Learned estimates of DFT results for materials that may not exist:

triclinic Al32O47 (aluminum oxide) (P1) | ML-r2SCAN and HSE06 | ε(0) 9.3
hexagonal WN2 (tungsten nitride) (P-6m2) | ML-DFT-r2SCAN | ε(0) 15.1
monoclinic O6SiSnZr (P21/c) | ML-r2SCAN and r2SCAN+rVV10 | ε(0) 14.0
monoclinic Sm2ZnTiO6 (samarium zinc titanium oxide) (P21/c) | ML-r2SCAN+U, with HSE06's ε∞ | ε(0) 27.9
MnFe3GeTeO12 (P21) | ML-r2SCAN+U, with HSE06's ε∞ | ε(0) 17.2
orthorhombic AgPdSbSe3 (P212121) | ML-r2SCAN and r2SCAN+rVV10 | ε(0) 21.9
monoclinic Sr3HfTi2N6 (strontium hafnium titanium nitride) (C2/m) | ML-DFT-r2SCAN | ε(0) 157
Be4OTe3 (Pmn21) | ML-DFT-r2SCAN | ε(0) 9.2
orthorhombic ZnBeTe2 (zinc beryllium telluride) (Pna21) | ML-DFT-r2SCAN | ε(0) 9.4
tetragonal Be7C2Ge6N13Sm3 (P4bm) | ML-DFT-r2SCAN | ε(0) 16.1
rhombohedral BeO (beryllium oxide) (R3m) | ML-DFT-r2SCAN | ε(0) 6.6
rhombohedral Sr3Lu4O9 (strontium lutetium oxide) (R3) | ML-DFT-HSE06 | ε(0) 17.2
Tl2BiInSe4 (R-3m) | ML-DFT-r2SCAN | ε(0) 60.2
trigonal InAlWO6 (indium aluminum tungsten oxide) (P-31c) | ML-r2SCAN+U, with HSE06's ε∞ | ε(0) 21.3
triclinic In8K4La3Li7Nd14O43 (P-1) | ML-DFT-r2SCAN | ε(0) 19.2
rhombohedral FeO6TeZn2 (R3) | ML-r2SCAN+U and HSE06 | ε(0) 14.9
monoclinic Li2P2S6 (C2/m) | ML-DFT-r2SCAN | ε(0) 8.2
tetragonal TlCu3O2 (thallium copper oxide) (I4/mmm) | ML-r2SCAN+U, with HSE06's ε∞ | ε(0) 12.8
orthorhombic O6Po2Si (Aea2) | ML-DFT-HSE06 | ε(0) 25.7
C12H30N2O14 (P-1) | ML-r2SCAN and r2SCAN+rVV10 | ε(0) 4.18
monoclinic Cs2USe3 (cesium uranium selenide) (C2/m) | ML-r2SCAN and r2SCAN+rVV10 | ε(0) 11.0
chalcopyrite CdP2Si | ML-r2SCANh | ε(0) 11.4
monoclinic O8Si5 (C2/m) | ML-PBEsol+U | ε(0) 6.01
MgScGaS4 (Imma) | ML-DFT-r2SCAN | ε(0) 13.1
LiZn2ScS4 (R3m) | ML-r2SCANh | ε(0) 12.3
tetragonal NaPdVO4 (sodium palladium vanadium oxide) (P4122) | ML-r2SCANh | ε(0) 10.3
K2CoSb (Cmcm) | ML-r2SCAN and r2SCAN+rVV10 | ε(0) 11.8
tetragonal Mg8Ni3O14 (magnesium nickel oxide) (P42nm) | ML-B3LYP | ε(0) 10.4
trigonal Cs2SnAl2S6 (cesium tin aluminum sulfide) (P-3) | ML-r2SCAN and r2SCAN+rVV10 | ε(0) 8.2
monoclinic Sr2HgWO6 (strontium mercury tungsten oxide) (P21/c) | ML-DFT-r2SCAN | ε(0) 29.9
orthorhombic Ca6I5MgN3 (Pnma) | ML-r2SCAN and r2SCAN+rVV10 | ε(0) 11.3
orthorhombic AgPdRhO4 (silver palladium rhodium oxide) (Imma) | ML-r2SCANh | ε(0) 14.1